CeBa2S4 (space group I4/mmm) by ML-r2SCAN+rVV10 → inverse volume compressibility 53 GPa
Al5Ga2 (space group R-3m) by ML-DFT (r2SCAN) → inverse volume compressibility 82 GPa
Mn2Cu2Ge2C (space group I4/mmm) by ML-DFT (r2SCAN) → inverse volume compressibility 109 GPa
NiSb2F9 (space group P321) by ML-r2SCAN+U → inverse volume compressibility 24 GPa